# Values estimated by a neural network (not calculations)

Calculations on the orthorhombic LiZnGaAs2 (001) surface (I2_12_12_1) with ML-r2SCAN+rVV10 yield an ionization potential of 4.39 eV.